Surrogate-model predictions

compound & system & theory & result \\
\hline
zinc-blende cadmium(II) telluride & Fe_Cd–Li_Cd pair & estimated HSE06 & E_bind (neutral defects, positive means attraction) 0.37 eV \\
diamond (carbon) & Pt_C–Pt_C pair & ML-predicted HSE06 & E_bind (Pt_C′ + Pt_C′ → (Pt_C-Pt_C)′′, positive means attraction) 2.74 eV \\